Estimated by a model fitted to DFT

| crystal | functional | remark | ideal work of separation [J/m²] |
|---|---|---|---|
| R-3m Y2C(0001) on I4/mcm Zr2Ni(101) | ML-predicted r²SCAN+rVV10 | - | 2.31 |
| film of cerium(111) on FeB-type titanium monoboride (101) | ML-predicted r²SCAN+rVV10 | this method has passed no lab check, and failed one on pairs that react | 3.5 |
| tetragonal Ti5Se4(100) grown on hexagonal LaZn5(11-21) | ML-predicted r²SCAN+rVV10 | - | 1.19 |
| cubic YMg(100) grown on scheelite calcium tungstate (001) | ML-predicted r²SCAN+rVV10 | this method failed a lab check: work of separation | 3 |
| Heusler Co2MnGe(100) grown on tetragonal trinickel phosphide (100) | ML-predicted r²SCAN+rVV10 | - | 4.15 |
| MAX-phase Ti2AlN(0001) grown on monoclinic indium germanate (110) | ML-predicted r²SCAN+rVV10 | this method failed a lab check: work of separation | 4.25 |
| P212121 Ag2SiO3(011) on R-3m RbTbS2(10-14) | ML-predicted r²SCAN+rVV10 | - | 1.24 |
| CsCl-type TbZn(111) grown on hexagonal AuSn(0001) | ML-predicted r²SCAN+rVV10 | - | 3.11 |
| film of osmium(0001) on ζ-Fe2N-type ditungsten carbide (111) | ML-predicted r²SCAN+rVV10 | this method has passed no lab check, and failed one on pairs that react | 4.4 |
| trigonal discandium carbide (0001) grown on fluorite-type PtIn2(111) | ML-predicted r²SCAN+rVV10 | - | 2.29 |
| monoclinic titanium monoxide (001) grown on zircon-type hafnium silicate (110) | ML-predicted r²SCAN+rVV10 | this method failed a lab check: work of separation | 1.8 |
| cubic LaZn(110) grown on rock-salt PaAs(100) | ML-predicted r²SCAN+rVV10 | - | 1.67 |
| hexagonal Hf5Si3(10-10) grown on C15 HfMo2(100) | ML-predicted r²SCAN+rVV10 | - | 4.42 |
| CuPd(110) on Ta2C(0001) (anti-CdI2 structure) | ML-predicted r²SCAN+rVV10 | this method has passed no lab check, and failed one on pairs that react | 4.95 |
| Fm-3m LaTe(100) on F-43m InSb(110) | ML-predicted r²SCAN+rVV10 | this method failed a lab check: work of separation | 0.94 |
| P4/mmm CoPt(100) on R-3m NaTlO2(10-14) | ML-predicted r²SCAN+rVV10 | this method failed a lab check: work of separation | 2.1 |
| orthorhombic molybdenum diphosphide (010) grown on tetragonal Zr2Ni(101) | ML-predicted r²SCAN+rVV10 | - | 3.64 |
| trigonal hafnium disulfide (0001) grown on orthorhombic potassium aurate (001) | ML-predicted r²SCAN+rVV10 | - | 0.34 |
| rhombohedral alumina(01-12) grown on half-Heusler lithium zinc nitride (110) | ML-predicted r²SCAN+rVV10 | - | 1.89 |
| hexagonal lanthanum fluoride selenide (0001) grown on cubic beryllium selenide (111)A | ML-predicted r²SCAN+rVV10 | - | 1.03 |
| cubic zinc ferrite (111) grown on orthorhombic calcium orthostannate (010) | ML-predicted r²SCAN+rVV10 | - | 1.95 |
| Cmcm ZrSi2(021) on R3m BaTiO3(11-20) | ML-predicted r²SCAN+rVV10 | this method failed a lab check: work of separation | 1.17 |
| monoclinic scandium tantalate (010) grown on α-CdP2(010) | ML-predicted r²SCAN+rVV10 | - | 0.62 |
| CrB-type nickel monoboride (111) grown on fcc rhodium(100) | ML-predicted r²SCAN+rVV10 | - | 4.95 |
| half-Heusler niobium iron antimonide (100) grown on tetragonal tungsten trioxide (001) | ML-predicted r²SCAN+rVV10 | - | 1.42 |
| P42/mnm MgTa2O6(100) on Fm-3m SnTe(100) | ML-predicted r²SCAN+rVV10 | - | 0.56 |
| film of palladium(001) on Ti-terminated 211 MAX-type Ti2AlN(0001) | ML-predicted r²SCAN+rVV10 | this method has passed no lab check, and failed one on pairs that react | 5.7 |
| cubic silicon(110) grown on orthorhombic calcium titanate (100) | ML-predicted r²SCAN+rVV10 | - | 1.88 |
| trigonal lanthanum oxide (0001) grown on cubic osmium monosilicide (100) | ML-predicted r²SCAN+rVV10 | - | 1.95 |
| Pm-3m VTc(110) on P3121 GeO2(10-10) | ML-predicted r²SCAN+rVV10 | this method failed a lab check: work of separation | 3.3 |
| tetragonal titanium diantimonide (101) grown on orthorhombic BaAu2P4(001) | ML-predicted r²SCAN+rVV10 | this method failed a lab check: work of separation | 1.69 |
| hexagonal palladium silicide (11-21) grown on monoclinic molybdenum dioxide (100) | ML-predicted r²SCAN+rVV10 | - | 1.77 |